To the reader: each result here is what a machine-learned model estimates the named functional would give, not a calculation or measurement. Some random noise has been added.

Using ML-predicted HSE06, we find that the E_bind for neutral pair from neutral constituents (energy cost of separating the pair) for O-site Br adjacent to Si-site C in quartz (SiO2) (P3_221) is about 2.65 eV.
The ML-predicted HSE06 functional places the pairing energy (positive = bound) for neutral defects for a pair made of indium-site zinc and an interstitial chromium atom in bixbyite In2O3 (No. 206) at 3.5 eV.
ML-predicted HSE06 pair binding energy (positive means attraction) for neutral pair from neutral constituents for the Ta-Ti pair (Ta_i–Ti_i) in cubic BN (F-43m): 3.8 eV.
The binding energy (positive if they attract) (between neutral defects) obtained with ML-predicted HSE06 for a nearest-neighbor Sb_O–Mo_Zr pair in monoclinic zirconium(IV) oxide is 1.57 eV.
Here the trapping energy (energy released when the neutral cluster binds one more neutral interstitial) for the complex formed when the chromium interstitial joins a monovacancy with one Sb substituted in its first shell in α-Ge is given by ML-predicted HSE06 as 2.68 eV.
The ML-predicted HSE06 value of the binding energy (positive if they attract) (between neutral defects) for Br on N's site next to Co on B's site in h-BN (P63/mmc) is 5.6 eV.
The ML-predicted r²SCAN prediction for the segregation energy per dopant atom of sulfur occupying one Si site at the boundary between Si(111) and a film of TiOs (remark: an idealized interface) is about -1.8 eV.
With exchange and correlation described by ML-predicted r2SCAN+rVV10, the impurity-modified work of separation for the Cr(110)/HfO2(101) (tetragonal zirconia type) boundary decorated with 8.0 atoms/nm² of boron (remark: this method failed a lab check: a work of adhesion's change between two substrates) is 1.2 J/m².
ML-predicted r²SCAN predicts the segregation energy (negative when the best interface site is more stable than a site inside the semiconductor) for substitutional selenium in the interfacial region of VGe2 (CrSi2 type)/Si(110) (remark: an idealized interface) to be about -2.8 eV.
Note on the vacancy–aluminum complex (v$_{\mathrm{Ge}}$–Al$_{\mathrm{Si}}$) in zinc-blende Si$_{0.5}$Ge$_{0.5}$ (ordered alloy phase): E$_{bind}$ (neutral pair from neutral constituents, positive if bound) with ML-predicted HSE06 is about 1.2 eV.
Using ML-predicted r²SCAN, we find that the relaxed work of adhesion for the Fe(110)/bixbyite-structured Sc2O3(110) interface with fluorine at 11.7 atoms per nm² (remark: not checked against measurements) is 0.9 J/m².
Going by ML-predicted r²SCAN, the interfacial segregation energy (energy at the preferred interface site, taking the semiconductor interior as zero) for the fluorine interstitial at the buried interface of ZrB12-covered Si(110) (remark: an idealized interface) should be -0.9 eV.
Q: What is the ML-predicted HSE06 overall binding energy for a vacancy decorated with one C and one P on adjacent substitutional sites in diamond-cubic Ge (Fd-3m) (remark: all defects neutral)? A: 1.3 eV.
We report the ML-predicted HSE06 defect binding energy (pair and separate parts all uncharged, positive means bound) for tantalum occupying one W site adjacent to hafnium on the W sublattice in monolayer WSe2 as about 0.45 eV.
The complex binding energy (> 0 is attractive) for neutral pair from neutral constituents that ML-predicted HSE06 assigns to an interstitial Nb atom complexed with a F-for-O substitution in zircon-type ZrSiO<sub>4</sub> is -0.54 eV.
Density functional theory with ML-predicted r²SCAN puts the minimum segregation energy (interface minus semiconductor interior, at the most favourable site) for interstitial cobalt in the interfacial region of NbAu2/Si(111) (remark: an idealized interface) at -1.8 eV.
Q: What is the ML-predicted HSE06 complex binding energy for neutral defects (positive if bound) for a Nb–Si defect pair (Nb_Ge–Si_Ge) in diamond-cubic Ge? A: about -0.1 eV.
